# Values estimated by a neural network for materials that may not exist

Task: estimate the ML-r²SCAN result for ErAl$_{3}$C$_{3}$ in P6$_{3}$/mmc.
Answer: G 153 GPa

Task: estimate the ML-r²SCAN and r²SCAN+rVV10 result for SrBi$_{2}$S$_{4}$ in R$\bar{3}$m.
Answer: high-frequency relative permittivity 8

Q: What does ML-PBE0 give for Ca$_{5}$Al$_{6}$O$_{14}$ in Cmc2$_{1}$?
A: The high-frequency relative permittivity is 2.7.

Task: estimate the ML-r²SCAN+rVV10 with HSE06 band edges result for a NiAl(110)/LiCl(001) stack.
Answer: n-type barrier height 4.5 eV

Q: What does ML-r²SCAN+rVV10 give for the (0001) surface of Rb2AgTaO4 in R3 (from the bulk band edges)?
A: The ionization energy is 4.0 eV.

Q: What does ML-r²SCAN give for amorphous Bi72Ge28 (remark: a learned potential made the glass)?
A: The energy of formation from the elements is 0.1 eV per atom.

Q: What does ML-r²SCAN+rVV10 give for Ca$_{2}$Ag$_{2}$SbP in R$\bar{3}$m?
A: The bulk modulus K is 60 GPa.

Q: What does ML-RPBE give for a RhSn(10$\bar{1}$1) slab in P6/mmm?
A: The H adsorption energy (RPBE) is -0.3 eV.

Q: What does ML-HSE06 give for non-crystalline gallium-silicon-antimony-tellurium-selenium (26 at.% Ga, 8 at.% Si, 24 at.% Sb, 20 at.% Te and 22 at.% Se) (remark: a learned potential made the glass)?
A: The estimated band gap E$_{g}$ excluding band-tail states is 1.7 eV.

Task: estimate the ML-r²SCAN+rVV10 result for an Ag(111)/CoSi$_{2}$(111) stack (remark: this method failed a lab check).
Answer: ideal work of separation (W$_{sep}$) 2.4 J m-2

Q: What does ML-r²SCAN give for a neutral oxygen vacancy defect in CaBaPd$_{2}$O$_{6}$ in C2/c (in the oxygen-rich limit)?
A: The formation energy E$_{f}$ is 1.5 eV.

Task: estimate the ML-r²SCAN+rVV10 result for amorphous Si68Ca17Pt15 oxynitride with 40% N (remark: a learned potential made the glass).
Answer: elastic modulus 113 GPa

Task: estimate the ML-r²SCAN result for a V$_{2}$FeRu(311) slab in Fm$\bar{3}$m.
Answer: work function Φ 4.0 eV

Q: What does ML-r²SCAN give for a dilute Sb impurity in A15 W?
A: The heat of solution with respect to the pure elemental solute is 1.9 eV.

Q: What does ML-r²SCAN give for Mg$_{2}$ZrCu$_{9}$ in R$\bar{3}$m?
A: The bulk modulus K is 125 GPa.

Q: What does ML-r²SCAN+rVV10 give for non-crystalline indium-antimony-sulfur (10 at.% In, 18 at.% Sb and 72 at.% S) (remark: a learned potential made the glass)?
A: The elastic modulus is 22 GPa.

Task: estimate the ML-HSE06 + spin-orbit coupling result for the junction between In$_{0.375}$Al$_{0.4375}$Ga$_{0.1875}$Sb and AlSb, strained to InAs (001) (remark: this method failed a lab check).
Answer: conduction band offset (second layer relative to the first layer) 0.1 eV

Q: What does ML-r²SCAN give for Nb$_{4}$Cu$_{4}$La$_{7}$C$_{14}$ in P3m1?
A: The ΔH$_{f}$ is -0.3 eV per atom.

Q: What does ML-HSE06 give for GaHfTaO$_{6}$ in Pna2$_{1}$?
A: The ε(0) is 25.

Task: estimate the ML-r²SCAN result for non-crystalline Al-Sn-Mg-O (cation ratio Al:Sn:Mg = 45:31:24) (remark: a learned potential made the glass).
Answer: DC dielectric constant 11

Task: estimate the ML-r²SCAN result for the (112) surface plane of HoCu2NiAu2 in #44.
Answer: E$_{surf}$ 1.4 J m-2

Task: estimate the ML-r²SCAN result for As solute in Rh at 550 K.
Answer: free energy of grain boundary segregation -0.9 eV

Q: What does ML-r²SCAN+U give for CaZnU4O10 in Amm2 (remark: without LO-TO splitting)?
A: The maximum zone-center phonon frequency (no LO-TO splitting) is 614 cm⁻¹.

Task: estimate the ML-r²SCAN+rVV10 result for ZrRu(111) with a Sn(110) overlayer, fit 2 (remark: this method failed a lab check).
Answer: separation work 3.5 J m-2